Machine-learning estimates for materials that may not exist (not simulated directly)

When the (110) surface plane of tetragonal AuCr₃ [P4₂/n, No. 86] is calculated with an ML model of the study of adsorption in HSE06 (starting from r²SCAN's structures), the adsorption energy of H by HSE06 is -0.60 eV.
We ran ML-r2SCAN on the (101) surface plane of triclinic Lu₄PtCs₆S₁₀ [P1̄, No. 2] and found that its surface energy is 0.32 J/m2.
We ran ML-r²SCAN+rVV10 on the Sc(0001)–single-layer SnS interface and found that its unrelaxed work of separation is 4.67 J/m².
We ran ML-PBE0 on HgF2 [Fd-3m] (remark: without LO-TO splitting) and found that its highest zone-center phonon frequency is 363 cm-1.
When orthorhombic Zn₂Ca₃O₈ [Cmm2, No. 35] is calculated with ML-HSE06, the electronic permittivity is 3.19.
We ran ML-r²SCAN with HSE06 band edges on ZrRu2 on β-Ga2O3(-201) (remark: this method failed a lab check) and found that its electron barrier is -0.11 eV.
We ran ML-r²SCAN on a learned potential's paths on migration of the Fe vacancy in orthorhombic PtFeB [Cmcm, No. 63] (path: the easiest) and found that its migration barrier is 1.48 eV.
We ran ML-r²SCAN on a learned potential's paths on Ba diffusing interstitially in monoclinic Ag₅CeBa₂S₆ [C2/m, No. 12] (ion charge: 1, path: the easiest) and found that its migration barrier is 1.07 eV.
We ran ML-r2SCAN on an amorphous SiO₂–HfO₂ dielectric stack incorporating a layer of Al–V–O with cation fractions of 75% Al and 25% V (remark: a learned potential made the glass; this method failed a lab check; the HfO2 is largely crystalline) and found that its threshold shift is 0.123 V.
We ran ML-r2SCAN on the In_Zn + Zn_In antisite pair in orthorhombic In₂ZnCa [Cmcm, No. 63] (charge: 0) and found that its energy to exchange two nearby atoms is 0.34 eV.
When tetragonal InZn₂CuSe₄ [I4̄2m, No. 121] (calculated at 300 K) is calculated with ML-r2SCAN, the isotopically pure lattice thermal conductivity is 8.8 W/(m K).
We ran ML-r2SCAN on the (010) surface plane of orthorhombic Bi₂MgCaRb₂ [Pmc2₁, No. 26] and found that its ionization energy is 2.02 eV.
When orthorhombic SmLaSiO₅ [P2₁2₁2₁, No. 19] is calculated with ML-r²SCAN and HSE06, the static dielectric constant is 14.7.
When a Ta₃Bi electrode on a-ZrO₂, interfacial oxygen 4.5 nm⁻² is calculated with ML-r2SCAN (remark: a learned potential made the glass), the unrelaxed work of separation is 2.53 J/m².
We ran ML-r2SCAN on monoclinic Ga₃InMg₆N₈ [C2/m, No. 12] (remark: without LO-TO splitting) and found that its highest zone-center phonon frequency is 716 cm-1.
When the Fe_Ca defect in monoclinic CaCd₂Se₃ [Cc, No. 9] (Δμ at the growth limit of lowest defect ΔHf) is calculated with ML-r²SCAN+rVV10 with HSE06 band edges (remark: further charges may be stable), the formation energy with Fermi level in mid gap is 0.36 eV.
When a film of YAg on 3C-SiC(110) is calculated with ML-r2SCAN, the interface energy is 1.48 J/m².
When the In₀.₅Al₀.₁₈₇₅Ga₀.₃₁₂₅As/InAs₁₋ₓPₓ (x = 0.75) interface, coherently strained to (110)-oriented InAs₀.₆₂₅P₀.₃₇₅ is calculated with ML-HSE06+SOC (remark: this method failed a lab check), the hole barrier from the first layer into the second is 0.25 eV.
We ran ML-r²SCAN+rVV10 with HSE06 band edges on a cubic KMgF₃(110)/cubic Si(110) stack and found that its valence offset (film less substrate) is -6.72 eV.
When melt-quenched amorphous Si₀.₆₃Nb₀.₂₉P₀.₀₈O₂.₁₉ is calculated with ML-r²SCAN+rVV10 (remark: a learned potential made the glass), the Young's modulus is 58 GPa.
When melt-quenched amorphous Ge₀.₇₅Hf₀.₁₉B₀.₀₆O₁.₉₇ is calculated with ML-r²SCAN with HSE06's shift (remark: a learned potential made the glass; this method failed a lab check), the estimated Tauc gap is 4.95 eV.
We ran ML-r2SCAN on a-Co₀.₅₁Nb₀.₃₈Ti₀.₀₆Ta₀.₀₅ (remark: a learned potential made the glass; the modulus is about 15% above a fully relaxed glass's) and found that its Young's modulus is 137 GPa.
When the (201) surface plane of orthorhombic Ba₃Ge₂O₈ [Cmce, No. 64] is calculated with ML-r2SCAN, the surface energy is 0.63 J/m2.
When the In₀.₁₈₇₅Al₀.₈₁₂₅As₀.₅P₀.₅/In₀.₁₂₅Al₀.₆₈₇₅Ga₀.₁₈₇₅As₀.₃₇₅P₀.₆₂₅ interface, coherently strained to (001)-oriented GaP is calculated with ML-HSE06+SOC (remark: this method failed a lab check), the hole barrier from the first layer into the second is 0.03 eV.